CaTeZnF6 [R-3m] by ML-r²SCAN → mean sound velocity vm 2.4 km s⁻¹
Al4Li5C3N [Fd-3m, No. 227] by ML-r²SCAN → mean sound velocity vm 7.0 km s⁻¹
Ta3SnTe3PdW2 [P4/mmm] by ML-r2SCAN+rVV10 → mean sound velocity vm 1.8 km s⁻¹
CaB4O6F2 [Cc, No. 9] by ML-r²SCAN → mean sound velocity vm 3.6 km s⁻¹